Estimated by a model fitted to DFT

{"formula": "Fm-3m Cu(100) on R-3m MoB2(10-11)", "xc": "surrogate r2SCAN+rVV10", "work of separation per unit area [J m-2]": 4}
{"formula": "Au(111) on Al2SiO5(101) (andalusite structure)", "xc": "surrogate r2SCAN+rVV10", "remark": "this method failed a lab check: a work of adhesion's change between two substrates", "interface separation energy [J m-2]": 0.4}
{"formula": "V3B2 (110) on MgSe (100)", "xc": "surrogate r2SCAN+rVV10", "remark": "this method failed a lab check: work of separation", "work of separation per unit area [J m-2]": 1.9}
{"formula": "TaSi2 (10-10) on tetragonal MoO2 (001)", "xc": "surrogate r2SCAN+rVV10", "work of separation per unit area [J m-2]": 2.8}